## ludwigite-type MgFe2O2(BO3), (110) surface plane
ML-DFT (r2SCAN) results
surface energy: 1.06 J/m2

## triclinic AgTe2Ni4 (space group P-1, #2), (010) surface plane
ML-r²SCAN+rVV10 results
work function: 4.43 eV

## SrSnO3/BaHf0.75Sn0.25O3 heterojunction, (001) orientation, at the in-plane lattice constant of Ba0.5Pb0.5TiO3
an ML model of a dielectric-dependent hybrid + SOC results
remark: this method failed a lab check
hole barrier from the first layer into the second: -0.23 eV

## cubic strontium nitrate (Sr(NO3)2) (space group Pa-3, #205), Cl_O
ML-r²SCAN with HSE06 band edges results
remark: further charges may be stable
transition level above valence band (+1/0): 2.38 eV

## Si/a-MgZrO3 interface
ML-r²SCAN with hybrid band edges results
remark: a learned potential made the glass; this method failed a lab check
electron barrier: 1.53 eV

## monoclinic LiCaGaCu4PbO8 (space group P21, #4)
ML-r²SCAN+U results
bulk modulus: 101 GPa

## Ti2FeAs (space group P21/m)
ML-DFT (r2SCAN) results
plasma frequency: 2.15 eV

## monoclinic LiTa13O33 (space group P21/m, #11)
ML-hybrid DFT (HSE06) results
electronic permittivity: 4.35